Estimates, from a fitted model

Columns: ML-estimated band gap [eV]; ML-estimated highest optical phonon frequency [wavenumbers]; ML-estimated thermal conductivity κ [W/mK]
SrZnSeO 3.07 570 2.4
Ti0.95V0.05O2 3.11 830 5.7
B0.8Al0.2P 2.07 780 90
H8TeI4Se4 1.83 2000 0.9
Ho2Si2Ag3O8F 3.52 970 1.1
SnTlO2Br 2.81 630 1.3
Sr4AlAgS6 3.19 430 0.9
Sm2ScCoO6 2.22 690 2.4
Bi2Se0.8Cr0.2I2O11 3.09 900 1.0
GeIn2PbSe6 1.64 280 0.55
Ca2ZnS3 3.54 340 2.5
Sr0.01Ca0.99FeSO 1.77 600 3.3
Y2Se3 2.22 220 2.6
Cd2.91Hg0.09AgPS6 2.48 550 0.73
Si0.9Ge0.1O2 7.74 1200 4.1
KSb0.2Ta2.8Te2O12 3.92 960 1.7
LaNbO3 0.81 670 8
CsLiSe 3.23 330 1.0
Rb2TeSe0.18S2.82 2.19 390 0.55
BiOsDyO4S 0.67 660 2.1
Nd6Ta2BeSO18 4.45 1000 1.3
Zn0.4Co0.6Te1.77 0.31 240 1.9
K2Ba2S3O12 7.65 1200 1.5
Yb0.7VB0.3O4 (I41/amd) 3.53 1100 3.6